Surrogate-model predictions

Pm-3m YMg(100) on I4/mcm Hf2Si(211)
functional: ML-estimated r²SCAN+rVV10
separation work: 2.48 J/m^2